Task: estimate the ML-DFT-HSE06 result for the (102) facet of Ba2ScO3Cl [P4/nmm] (from the bulk band edges).
Answer: ionization energy 4.98 eV

Q: What does ML-DFT-r2SCAN give for Mg3V2O8 (magnesium orthovanadate) [Cmce] (at T = 300 K)?
A: The isotopically pure lattice thermal conductivity is 10.1 W/(m K).

Task: estimate the ML-DFT-r2SCAN result for Hf3B3N [P6322].
Answer: bulk modulus 239 GPa

Q: What does ML-DFT-r2SCAN give for Zr4Mn3NbCu3Ni4Os [Cm]?
A: The estimated band gap is 0.00 eV.

Task: estimate the ML-r2SCAN+rVV10 result for SrYTlTe3 [P21/m].
Answer: hole mass 0.53 m_e

Task: estimate the ML-r2SCAN with hybrid band edges result for Tm0.9Sr0.1O1.45/GaN (remark: a learned potential made the glass; this method failed a lab check; 4f levels left out).
Answer: electron barrier 1.47 eV

Task: estimate the ML-r2SCAN+rVV10 result for In0.75Si0.16Ge0.09O1.63 glass (remark: a learned potential made the glass).
Answer: Young's modulus 98 GPa

Q: What does ML-DFT-r2SCAN give for Zn2SiP4 [Pnma]?
A: The bulk modulus is 77 GPa.

Task: estimate the ML-r2SCAN+rVV10 result for Sc5Rh2As2 [Cmce].
Answer: estimated band gap 0.00 eV

Q: What does ML-r2SCANh give for Li2CaDy4Ge5O18 [C2]?
A: The electronic permittivity is 3.26.

Q: What does ML-r2SCAN+rVV10 give for the orthorhombic perovskite-structured LaScO3 (100)/Sc (0001) interface (remark: this method failed a lab check)?
A: The work of separation is 2.07 J/m².

Q: What does an ML model of a learned potential give for amorphous Mn63Si33Y4 oxide?
A: The density is 3.31 g/cm³.

Q: What does ML-r2SCAN with HSE06 band edges give for interstitial F in CsCaAl2F9 [P42/mbc] (remark: further charges may be stable)?
A: The transition level above valence band (+1/0) is 1.20 eV.

Q: What does ML-DFT-HSE06 give for Sr2Ga2Si [C2/m]?
A: The estimated band gap is 0.00 eV.

Task: estimate the ML model of a dielectric-dependent hybrid+SOC result for the interface of PbSnO3 with PbSn0.5Ti0.5O3, coherently strained to (001)-oriented SrTiO3 (remark: this method failed a lab check).
Answer: electron barrier from the first layer into the second 0.26 eV

Q: What does ML-r2SCAN+rVV10 give for Li2CdBr4 [I-42m] (remark: without LO-TO splitting)?
A: The top optical phonon is 334 cm-1.

Q: What does ML-DFT-r2SCAN give for AuAsTe [Pca21] (at 300 K)?
A: The isotopically pure lattice thermal conductivity is 5.4 W/(m K).

Q: What does ML-r2SCAN+rVV10 give for the (0001) facet of Na3Ti8Si18 [P-6m2]?
A: The surface energy is 0.40 J/m2.

Task: estimate the ML-r2SCAN+rVV10 result for the (0001) surface of Sc2Pb2Te3 [R-3m].
Answer: surface energy 0.21 J/m2

Q: What does ML-r2SCAN and r2SCAN+rVV10 give for Cd2Ga2Se5 [P21]?
A: The static permittivity is 9.7.

Q: What does ML-r2SCAN+rVV10 give for Nd6Sm3Se2S4F15 [P-1]?
A: The energy of formation is -3.76 eV/atom.

Q: What does ML-DFT-r2SCAN give for Na3CuMo2O8 [C2/m]?
A: The mean electron mass is 4.3 m_e.

Task: estimate the ML-r2SCAN+U+rVV10 result for the (100) facet of GeOBr [Pmmn] (from the bulk band edges).
Answer: ionization energy 6.63 eV

Task: estimate the ML-DFT-r2SCAN result for Rb5Y2B3O10 [Pbcn].
Answer: energy of formation -2.71 eV/atom